A fitted model's guesses for possibly hypothetical materials (not simulated directly)

Calculations on the Si(111)/HfH2 interface with ML-r2SCAN with HSE06 band edges (remark: this method failed a lab check) yield an E_c − E_F at the interface of 0.31 eV. With ML-r²SCAN, we obtain for Li2LaMg2CrPd14 (space group No. 156) an ω_p of 2.75 eV. With ML-r²SCAN, we obtain for Zn2MoIrPd7Ru (space group Cmcm) an estimated energy gap of 0.00 eV. With ML-r²SCAN, we obtain for a neutral Rh vacancy defect (VRh) in LaRhPdP (space group No. 63) (Rh-rich) a defect formation enthalpy ΔH_f of 1.66 eV.